| crystal | space group | case | theory | remark | result |
|---|---|---|---|---|---|
| loellingite FeAs2 (010) grown on ilmenite-type CaSnO3 (0001) | - | - | ML-r2SCAN+rVV10 | this method failed a lab check | ideal work of separation (W_sep) 0.33 J/m² |
| tetragonal H2Mg | I4_1/amd | migration of the Mg vacancy, ion charge: 2, path: the easiest | ML-HSE06 on a learned potential's paths | - | migration barrier 0.78 eV |
| K2AgVSe4 | Fddd | (010) surface | ML-r2SCAN+rVV10 | - | E_vac − E_VBM 4.93 eV |
| orthorhombic AsAu5Ba6 | Immm | - | ML-r2SCAN | - | unscreened plasma frequency 2.76 eV |